Machine-learning estimates, not calculations

The Mn_Hf-Sc_Hf complex in monoclinic HfO2 [P21/c] was studied in ML-predicted HSE06 (remark: shallow levels aren't counted), where its -1/-2 thermodynamic level below the CBM equals 3.6 eV.

Within ML-predicted HSE06, a single N atom replacing B and Ca substituting for B on neighbouring sites in h-BN [P63/mmc] (remark: shallow levels aren't counted) is found to have a transition level below conduction band (+1/0) of 3.75 eV.

Pt on Si's site next to interstitial H in zinc-blende SiGe [F-43m] (an ordered alloy) was studied in ML-HSE06 (remark: shallow levels aren't counted), where its distance of the +1/0 level below the conduction band equals 0.85 eV.

A nearest-neighbor pair of Sc replacing a Si atom and Mn replacing a Si atom in 4H-SiC was studied in estimated HSE06 (remark: shallow levels aren't counted), where its E_C − ε(0/-1) equals 1.73 eV.